Al3Zn4Sn2Te6P3 in Cmc21, (010) surface, from the bulk band edges by ML-HSE06 => VBM depth below vacuum 5.13 eV
ClBiS3 in P21/c, (011) surface, from the bulk band edges by ML-r2SCAN+rVV10 => VBM depth below vacuum 6.18 eV
BaNiP2O7 in P-1, (010) surface, from the bulk band edges by ML-r2SCAN+U => VBM depth below vacuum 6.91 eV
Cl1 S4 Sb2 Tl1 (10-1) surface in C2/m, from the bulk band edges by ML-HSE06 => VBM depth below vacuum 5.76 eV
Ga1 O4 Ta1 (010) surface in C2/m, from the bulk band edges by ML-HSE06 => VBM depth below vacuum 8.29 eV
Cu2 O7 P2 (30-2) surface in C2/m, from the bulk band edges by ML-HSE06 => VBM depth below vacuum 8.85 eV
La2P4O13 in C2221, (010) surface, from the bulk band edges by ML-HSE06 => VBM depth below vacuum 9.93 eV
Hg1 K1 Sb1 Sr1 (101) surface in Aea2, from the bulk band edges by ML-HSE06 => VBM depth below vacuum 2.96 eV
Li1 O2 Sb1 (13-44) surface in R-3, from the bulk band edges by ML-HSE06 => VBM depth below vacuum 5.86 eV
Ag1 Fe1 O8 W2 (001) surface in C2/m, from the bulk band edges by ML-HSE06 => VBM depth below vacuum 6.51 eV
Cu4 S18 Sb3 Sr7 Y1 (100) surface in P1, from the bulk band edges by ML-HSE06 => VBM depth below vacuum 5.43 eV
NiMoO4 in P2/c, (41-1) surface, from the bulk band edges by ML-HSE06 => VBM depth below vacuum 8.38 eV
C15H18O4S (100) surface in P-1, from the bulk band edges by ML-r²SCAN => VBM depth below vacuum 5.49 eV
La3 O7 Ta1 (011) surface in Cmcm, from the bulk band edges by ML-HSE06 => VBM depth below vacuum 6.70 eV
In1 Pd2 Sb1 Zr2 (101) surface in I-42d, from the bulk band edges by ML-HSE06 => VBM depth below vacuum 4.23 eV
Ga3 S6 Sb1 (10-1) surface in P2_1/m, from the bulk band edges by ML-r2SCAN+rVV10 => VBM depth below vacuum 6.09 eV